the junction between LaScO₃ and SrSnO₃, coherently strained to (001)-oriented Sr₀.₅Ca₀.₅Zr₀.₇₅Ti₀.₂₅O₃ was studied in an ML model of a dielectric-dependent hybrid+SOC (remark: this method failed a lab check), where its hole barrier from the first layer into the second equals 0.72 eV.

the junction between KNbO₃ and LaAlO₃, coherently strained to (001)-oriented BaSnO₃ was studied in an ML model of a dielectric-dependent hybrid+SOC (remark: this method failed a lab check), where its hole barrier from the first layer into the second equals 0.16 eV.

the junction between β-(AlₓIn₁₋ₓ)₂O₃ (x = 0.75) and β-Al₁.₂₅In₀.₅Ga₀.₂₅O₃, coherently strained to (−201)-oriented β-Al₀.₇₅In₀.₅Ga₀.₇₅O₃ was studied in an ML model of a dielectric-dependent hybrid+SOC (remark: this method failed a lab check), where its hole barrier from the first layer into the second equals -0.13 eV.

AgNbO3/Ba0.5Pb0.5SnO3 on SrHfO3(001) was studied in an ML model of a dielectric-dependent hybrid+SOC (remark: this method failed a lab check), where its hole barrier from the first layer into the second equals 0.77 eV.